# Values estimated by a neural network for known or invented materials (not calculations)

ML-HSE06 gives Al2YBa3O8 (space group P2/c) a clamped-ion dielectric permittivity ε(∞) of 3.5.

ML-r2SCAN and r2SCAN+rVV10 gives Ca2BaAs2 (space group Amm2) a clamped-ion dielectric permittivity ε(∞) of 7.2.

ML-r2SCAN and HSE06 gives La2CuSnO6 (space group P21/c) a clamped-ion dielectric permittivity ε(∞) of 4.4.

ML-r2SCAN+U and PBEsol+U predicts that MnZnGeO4 (space group Pnma) has a clamped-ion dielectric permittivity ε(∞) of 4.0.

ML-r²SCAN predicts that ZnAl10MgAs4O23 (space group P42) has an ε_elec from r2SCAN of 3.3.

ML-HSE06, on the structure from r2SCAN+U predicts that TaScFeO5 (space group P21) has a high-frequency dielectric constant (HSE06) of 4.4.

ML-HSE06 predicts that Pa2GeS6 (space group P-3m1) has a clamped-ion dielectric permittivity ε(∞) of 9.

ML-r2SCANh gives Hg3Ti2Hf2Ca3O14 (space group P-1) a clamped-ion dielectric permittivity ε(∞) of 4.8.

ML-r²SCAN gives WLiK3O5 (space group P-1) a clamped-ion dielectric permittivity ε(∞) of 2.8.

ML-PBEsol+U predicts that Cu4Ca2TeO8 (space group P1) has a clamped-ion dielectric permittivity ε(∞) of 6.0.

ML-r2SCAN+U gives NiZnF6 (space group R-3) a clamped-ion dielectric permittivity ε(∞) of 3.6.

ML-HSE06 predicts that AlInBaTe4 (space group P4/nbm) has a clamped-ion dielectric permittivity ε(∞) of 6.7.

ML-r2SCAN and r2SCAN+rVV10 predicts that AuSr2Sb (space group Fm-3m) has a clamped-ion dielectric permittivity ε(∞) of 20.

ML-r2SCAN+U and HSE06 predicts that Cd3PuCa2K3Cl18 (space group Pc) has a clamped-ion dielectric permittivity ε(∞) of 3.0.

ML-r²SCAN gives Ba7H12I2 (space group P-6) a clamped-ion dielectric permittivity ε(∞) of 4.0.

ML-HSE06 gives InSr2SbTe5 (space group Cmc21) a clamped-ion dielectric permittivity ε(∞) of 10.

ML-r²SCAN predicts that Ta7ScO19 (space group P-6c2) has an ε_elec from r2SCAN of 5.1.

ML-HSE06 predicts that Ga3AlRb8K4F24 (space group Fm-3m) has a clamped-ion dielectric permittivity ε(∞) of 1.9.

ML-HSE06 predicts that FeCu2SiSe4 (space group Pmn21) has a clamped-ion dielectric permittivity ε(∞) of 7.4.

ML-HSE06 predicts that PtFeTi2Sb2 (space group I-42d) has a clamped-ion dielectric permittivity ε(∞) of 18.

ML-HSE06 gives AlAgS2 (space group C2/m) a clamped-ion dielectric permittivity ε(∞) of 5.4.

ML-HSE06 predicts that Nb2O5 (space group Pbam) has a clamped-ion dielectric permittivity ε(∞) of 4.6.

ML-HSE06 predicts that Lu2Ca3O6 (space group P21/m) has a clamped-ion dielectric permittivity ε(∞) of 3.5.

ML-HSE06 gives BaNiCl5 (space group P212121) a clamped-ion dielectric permittivity ε(∞) of 4.2.